A fitted model's guesses (not calculations).

| formula | space group | method | density of states effective mass for electrons [mₑ] |
|---|---|---|---|
| CoCr$_2$F$_{12}$SrTl$_2$ | P$\bar{3}$1c, trigonal | ML-r2SCAN+U | 10.5 |
| As$_4$BeGa$_2$Sn | I$\bar{4}$2m, tetragonal | ML-DFT-r2SCAN | 0.235 |
| PdCrF6 | P-1 | ML-r2SCAN+U | 8.2 |
| Ag$_3$FrLi$_2$P$_2$ | R$\bar{3}$m, rhombohedral | ML-r2SCAN+rVV10 | 0.39 |
| Ge3Mo2W4O24 | P2/c | ML-DFT-r2SCAN | 1.97 |
| Rb2CeReO4 | I-4 | ML-DFT-r2SCAN | 3.8 |
| C$_{12}$H$_{12}$CoN$_2$O$_6$As$_2$ | P$\bar{1}$, triclinic | ML-r2SCAN+rVV10 | 6.4 |
| CrRb$_3$S$_6$Y$_2$ | C2/m, monoclinic | ML-DFT-r2SCAN | 3.6 |
| AsCdO$_3$ | R3, rhombohedral | ML-DFT-r2SCAN | 0.81 |
| CdCs$_2$MoS$_4$ | P$\bar{4}$2$_1$c, tetragonal | ML-r2SCAN+rVV10 | 3.3 |
| CaS$_5$Sn$_2$ | P$\bar{1}$, triclinic | ML-r2SCAN+rVV10 | 0.36 |
| Cs3NaSn2Bi2P14 | I4/m | ML-r2SCAN+rVV10 | 0.95 |
| BaC$_2$F$_6$O$_6$S$_2$ | C2/c, monoclinic | ML-r2SCAN+rVV10 | 1.99 |
| AgZnVO4 | P21/c | ML-DFT-r2SCAN | 3.8 |
| LaFe14AuO19 | P-1 | ML-DFT-r2SCAN | 6.5 |
| VOBr3 | C2/m | ML-r2SCAN+rVV10 | 12.1 |
| C$_{20}$H$_{22}$CdBr$_8$O$_6$ | P$\bar{1}$, triclinic | ML-r2SCAN+rVV10 | 6.2 |
| CaRb$_2$Se$_4$Zn$_2$ | C2/m, monoclinic | ML-r2SCAN+rVV10 | 0.260 |
| Ba$_2$Br$_2$CdO$_2$ | I4/mmm, tetragonal | ML-r2SCAN+rVV10 | 0.39 |
| BFeO$_3$V | P1, triclinic | ML-r2SCAN+U | 3.4 |
| K2TlPaS4 | P2/m | ML-r2SCAN+rVV10 | 9.5 |
| CsSmP2S7 | P21/c | ML-DFT-r2SCAN | 3.7 |
| Tl2CdMnCl6 | R-3 | ML-r2SCAN+U+rVV10 | 0.55 |
| AgCl$_6$ScTl$_2$ | P2$_1$/c, monoclinic | ML-r2SCAN+rVV10 | 3.7 |
| Li$_2$NaNbS$_6$Zr | Ama2, orthorhombic | ML-DFT-r2SCAN | 1.73 |
| Ag$_3$S$_4$Sb | I$\bar{4}$3m, cubic | ML-DFT-r2SCAN | 0.193 |
| Cs$_3$Na$_9$PbS$_9$ | C2/c, monoclinic | ML-DFT-r2SCAN | 2.17 |
| Ga$_5$N$_3$O$_{10}$Zn$_7$ | Pmn2$_1$, orthorhombic | ML-DFT-r2SCAN | 0.204 |
| C$_{10}$H$_{16}$Te$_2$O$_7$ | P1, triclinic | ML-r2SCAN+rVV10 | 7.9 |
| As$_2$Ba$_{11}$Mg$_2$O$_{18}$Si$_4$ | P2$_1$/c, monoclinic | ML-DFT-r2SCAN | 1.44 |
| Ca$_6$H$_2$IN$_3$ | P$\bar{3}$m1, trigonal | ML-DFT-r2SCAN | 3.1 |
| C$_5$H$_5$BrOPt | Pca2$_1$, orthorhombic | ML-r2SCAN+rVV10 | 5.1 |